Q: What does ML-hybrid DFT (HSE06) give for Ba3As2 (barium arsenide) (Pnma)?
A: The electronic dielectric constant is 8.2.